Surrogate-model predictions for possibly hypothetical materials (not simulated directly)

| formula | space group | theory | F$_{vib}$(600 K) [meV/atom] |
|---|---|---|---|
| orthorhombic Ag$_{2}$CdGeSe$_{2}$S$_{2}$ | Fmm2 | ML-r2SCAN | -200 |
| trigonal BaCaMo$_{2}$O$_{8}$ | P3$_{1}$21 | ML-r2SCAN | -78 |
| trigonal Cs$_{2}$Sr$_{3}$Mg$_{3}$Ag$_{4}$Te$_{10}$ | P$\bar{3}$m1 | ML-r²SCAN+rVV10 | -244 |
| orthorhombic C$_{2}$HN$_{3}$PbS | Pbca | ML-r²SCAN+rVV10 | 1 |
| monoclinic Zn$_{2}$ZrOs$_{3}$O$_{8}$ | C2 | ML-r²SCAN+U | -54 |
| monoclinic Ta$_{6}$Ti$_{5}$GaS$_{10}$ | C2/m | ML-r2SCAN | -109 |
| orthorhombic CsNaTiO$_{3}$ | Cmcm | ML-r2SCAN | -86 |
| tetragonal Zr$_{2}$Al | I4/mcm | ML-r2SCAN | -143 |